Surrogate-model predictions

| Compound | Symmetry | System | Theory | Remark | Result |
|---|---|---|---|---|---|
| wurtzite AlN | - | Sr_Al-Zn_Al complex | ML-estimated HSE06 | shallow levels aren't counted | energy of the -1/-2 transition above the valence band top 2.1 eV |
| cubic diamond (C) | - | interstitial Cl next to interstitial O | ML-estimated HSE06 | - | pair binding energy (Cl_i(0) + O_i(0) → Cl_i–O_i(0)) 2.21 eV |
| bulk hexagonal BN | - | Sr substituting for B and Al on the B sublattice side by side | ML-estimated HSE06 | - | binding energy evaluated at mid-gap 0.5 eV |
| alpha-Al2O3 | - | complex of Hf replacing an Al atom and Sr on the Al site | ML-estimated HSE06 | - | reaction energy gain for Hf_Al(+1) + Sr_Al(0) → Hf_Al–Sr_Al(+1) 0.47 eV |
| rhombohedral YOF | R3̄m | interstitial vanadium diffusion, 3+ charge state | estimated r2SCAN | - | migration barrier 1.92 eV |
| β-SiC | - | B on Si's site next to interstitial K | surrogate HSE06 | - | binding energy when E_F lies at mid-gap 0.99 eV |
| zinc-blende GaAs | - | O on As's site next to interstitial Li | ML-estimated HSE06 | - | binding energy of the pair in charge state +2 -0.14 eV |
| MgO | Fm-3m | Mg-site Fe with an adjacent Mg vacancy with charge +1, rock-salt | ML-predicted HSE06 | - | energy barrier for diffusion (excluding formation) 2.96 eV |
| 2H-WSe2 | - | In_W-Mg_W complex | estimated HSE06 | shallow levels aren't counted | transition level below conduction band (-1/-2) 0.78 eV |
| monoclinic HfO2 | P21/c | N_i interstitial beside Al replacing a Hf atom | ML-HSE06 | - | pair binding energy for a Fermi level at the host's own trapped hole's level 2.31 eV |
| Hf0.5Zr0.5O2 in hafnia's polar orthorhombic form, with Hf and Zr in alternate (001) planes | - | Cr in interstitial configuration in charge state +3 | ML-predicted r2SCAN | - | migration energy 2.65 eV |
| ZnO | P63mc | arsenic migration by the interstitial mechanism, wurtzite, charge +1 | ML-predicted r2SCAN | - | migration barrier 0.94 eV |
| wurtzite GaN | - | nearest-neighbor pair of a Ti_Ga substitution and substitutional In on the Ga sublattice | estimated HSE06 | - | Fermi-level-dependent binding energy at mid-gap 0.07 eV |
| YF3 | Pnma | interstitial S diffusion, orthorhombic, charge -2 | ML-estimated r2SCAN | - | activation energy for migration 1.11 eV |
| monoclinic ZrO2 | - | La-on-Zr substitution next to a single Ba atom replacing Zr | ML-estimated HSE06 | shallow levels aren't counted | +1/0 thermodynamic level below the CBM 4.71 eV |
| 2H-MoS2 | P63/mmc | Mn interstitial and substitutional C on the S site side by side | ML-estimated HSE06 | shallow levels aren't counted | transition level below conduction band (+1/0) 0.77 eV |
| alpha-quartz GeO2 | P3121 | interstitial Cr next to interstitial Fe | ML-HSE06 | - | binding energy at E_F = the host's own trapped hole's level -2.01 eV |
| bixbyite In2O3 | - | Ti on In's site next to Ti on In's site | ML-estimated HSE06 | - | fixed-charge binding energy for Ti_In(+1) + Ti_In(+1) → Ti_In–Ti_In(+2) -0.25 eV |
| α-quartz SiO2 | - | Li atom at an interstitial site beside C replacing an O atom | estimated HSE06 | - | energy lowering upon pairing, C_O(+1) + Li_i(+1) → C_O–Li_i(+2) -0.46 eV |
| hafnon (HfSiO4) | - | Cu occupying one Si site paired with substitutional F on the O site at nearest-neighbour distance | ML-estimated HSE06 | shallow levels aren't counted | transition level for 0/-1 relative to the VBM 1.78 eV |
| Y2O3 | Ia-3 | migration of interstitial Sc, bixbyite, charge +3 | ML-HSE06 | - | migration barrier 1.72 eV |
| CuAu-I ordered InGaAs2 | - | Fe_In-Se_As pair, an ordered alloy | surrogate HSE06 | - | binding energy (Fermi level at mid-gap) 0.45 eV |
| 2H-WS2 | - | K on W's site next to interstitial Cu | ML-HSE06 | shallow levels aren't counted | transition level above valence band (-1/-2) 0.65 eV |
| Sc2O3 | - | 0 state of Ge on interstitial sites, bixbyite | ML-predicted HSE06 | - | rate-limiting migration barrier 0.99 eV |